Learned estimates of DFT results for real and hypothetical materials (not simulated directly)

At the ML-r2SCAN level, ZrNi₆Al₆ (C2/m, No. 12) shows a states at Fermi level of 0.493 per eV per atom.
According to ML-r2SCAN, ZrNbVGe (P4/nmm, No. 129) has a states at Fermi level of 0.537 per eV per atom.
According to ML-r2SCAN, La3Lu7Sn8Ir14Pd12 (Amm2) has a states at Fermi level of 0.391 per eV per atom.
According to ML-r2SCAN, Ce₂MgCu₄ (P4̄m2, No. 115) has a states at Fermi level of 0.86 per eV per atom.
According to ML-r2SCAN, AgGa₃ (Pm3̄m, No. 221) has a states at Fermi level of 0.350 per eV per atom.
At the ML-r2SCAN+rVV10 level, CsLaGa₂O₆ (Fm3̄m, No. 225) shows a states at Fermi level of 0.492 per eV per atom.
At the ML-r2SCAN level, Mo₄Rh₃Pt (R3̄m, No. 166) shows a states at Fermi level of 0.61 per eV per atom.
According to ML-r2SCAN, Cs₂NiPt₃Sn₄ (C222, No. 21) has a states at Fermi level of 0.438 per eV per atom.